Approximate values from a learned model for known or invented materials (not simulated directly)

At the ML-r2SCAN, quasi-harmonic to first order level, Ta<sub>5</sub>Al<sub>2</sub>C<sub>3</sub> in R-3m shows a mean linear thermal expansion coefficient at 300 K from r2SCAN of 6.0 ppm/K. According to ML-r2SCAN, quasi-harmonic to first order, La<sub>8</sub>InGaBi in R3 has a mean linear thermal expansion coefficient at 300 K from r2SCAN of 13.1 ppm/K. According to ML-DFT-r2SCAN, Mo<sub>2</sub>GaC in P6<sub>3</sub>/mmc has an α<sub>V</sub>/3 at 300 K of 7.9 ppm/K. At the ML-r2SCAN+rVV10 level, In<sub>7</sub>AlSb<sub>8</sub> in F-43m shows an α<sub>V</sub>/3 at 300 K of 5.3 ppm/K.